A fitted model's guesses for possibly hypothetical materials (not first-principles results):

crystal  symmetry  theory  result
Ca2La  Cmcm  ML-DFT (r2SCAN)  bulk modulus B 19 GPa
Mn5Si  Cmmm  ML-DFT (r2SCAN)  bulk modulus B 90 GPa
TaNbNi  Fmmm  ML-DFT (r2SCAN)  intrinsic resistivity at 300 K 44 μΩ-cm
Ba6Cu2Mg7  C2/m  ML-DFT (r2SCAN)  plasma frequency 2.3 eV